ML estimates

When the Li2CeSiGe2As4 (011) surface (P-1) is calculated with an ML model of the study of adsorption in HSE06 (starting from r²SCAN's structures), the ΔE_S* (HSE06) is -0.83 eV. When CuHf3Sb4 (Fmmm) is calculated with ML-r2SCAN, the formation energy per atom is -0.46 eV/atom. We ran ML-r2SCAN on AlH2PO4 (Pna2_1) and found that its effective hole mass is 5.5 m₀. We ran ML-HSE06 on Y5BSe4 (I4/m) and found that its estimated band gap is 0.00 eV. We ran ML-r2SCAN on YLaMo4 (F-43m) and found that its plasma frequency is 4.52 eV. We ran ML-r²SCANh on Mg2Zn2SiGeO8 (P3) and found that its ε(0) is 6.55. We ran ML-r2SCAN on amorphous Si78H15O7 at 2.153 g/cm³ (remark: a learned potential made the glass) and found that its static dielectric constant is 13.0. When MgTi on an Al2O3 substrate is calculated with ML-r2SCAN (remark: a learned potential made the glass; this method failed a lab check), the effective workfunction Φ_eff is 3.43 eV. We ran ML-r2SCAN on the (010) facet of laffittite (AgHgAsS3) (from the bulk band edges) and found that its E_vac − E_VBM is 6.09 eV. When 1L-HfSe2 supported on CoSi2(111) is calculated with ML-r²SCAN+rVV10 with HSE06 band edges (remark: this method failed a lab check), the electron Schottky barrier is 0.29 eV. We ran ML-r2SCAN on the Na4TiSiF12 (110) surface (Fm-3m) and found that its E_vac − E_VBM is 8.49 eV. We ran ML-HSE06 with spin–orbit coupling on InAs0.75Sb0.25/In0.5625Ga0.4375Sb on InAs(001) (remark: this method failed a lab check) and found that its valence band discontinuity ΔE_v (positive if higher in InAs0.75Sb0.25) is -0.50 eV. When monolayer TiS3 on As(0001) is calculated with ML-r²SCAN+rVV10, the rigid work of separation is 0.32 J/m2. We ran ML-r²SCAN with hybrid band edges on the SiSe2–1L-MoS2 interface (remark: a learned potential made the glass; this method failed a lab check) and found that its conduction band discontinuity ΔE_c (positive if higher in SiSe2) is 1.65 eV. We ran ML-r2SCAN on Sn solute in Mo at 500 K and found that its grain-boundary segregation free energy ΔG_seg is -0.94 eV. We ran ML-r²SCAN and HSE06 on NiSb2F8·6H2O (P21/c) and found that its ε(0) is 6.6. When a Mo2B contact on N-terminated diamond(001) is calculated with ML-r²SCAN with HSE06 band edges (remark: this method failed a lab check), the electron Schottky barrier is 3.21 eV. When Cs9Ca8Pa4Tl3Te24 (C2/m) is calculated with ML-r²SCAN+rVV10, the effective hole mass is 2.04 m₀. We ran ML-r²SCAN+U+rVV10 and HSE06 on manganese dichloride (MnCl2) (P-3m1) and found that its ε(0) is 6.37. When MgIr2Se4 (Fd-3m) is calculated with ML-r2SCAN, the incompressibility is 96 GPa. We ran ML-r2SCAN on SiO2/HfO2 (amorphous, oxide dipole layer with Ga/Ho = 50/50) (remark: a learned potential made the glass; this method failed a lab check; the HfO2 is largely crystalline) and found that its ΔV_th is -0.146 V. We ran ML-r2SCAN on Cs2ZrMo3O12 (R-3) and found that its ε(0) is 9.3. We ran ML-HSE06 on CoWO3(SeO4) (Pmn21) and found that its estimated band gap is 3.79 eV. When the BaCl2F8 (100) surface (I-4) is calculated with ML-r2SCAN, the surface formation energy is 0.15 J/m2.